Neural-network predictions for possibly hypothetical materials (not first-principles results)

FrRb5Te3 in Pnma | ML-PBEsol | shear modulus: 5.3 GPa
a-S34Se40W26 | ML-r2SCAN with HSE06's shift (remark: a learned potential made the glass; this method failed a lab check) | estimated Tauc gap: 1.87 eV
As2BK3 in C2/c, Na(K) center | ML-DD-RSH-CAM (remark: further charges may be stable) | transition level above valence band (+1/0): 0.25 eV
amorphous Al80La15Sb5 oxide | ML-r²SCAN (remark: a learned potential made the glass) | formation energy: -3.16 eV/atom